| Compound | Space group | Theory | gap to the next-higher conduction band [eV] |
|---|---|---|---|
| Ge7H14ClNS2Hf | P-1 | ML-r2SCAN+rVV10 | 0.12 |
| Sr$_6$N$_3$H$_2$Br | P$\bar{3}$m1, No. 164 | ML-r2SCAN | 0.08 |